These calculated values have been blurred a little, so none is exact

Formula  Symmetry  System  Functional  Remark  Result
zinc-blende InP  F-43m  In vacancy beside substitutional Se on the P sublattice  approximate HSE06  Se_P–v_In can rearrange into a lower defect  energy of the -1/-2 transition below the conduction band bottom 0.86 eV
theta-Al2O3  C2/m  Mg on Al's site next to a vacancy of O  approximate HSE06  -  ε(+1/-1) measured down from the conduction band edge 3.01 eV
zinc-blende GaAs  -  one O atom in place of a host As atom paired with a single B atom replacing Ga at nearest-neighbour distance  approximate HSE06  -  transition level below conduction band (+1/-1) 0.51 eV
β-Ga2O3  -  Fe substituting for Ga and an interstitial H atom side by side  approximate HSE06  -  CBM-referenced depth of ε(+1/0) 1.18 eV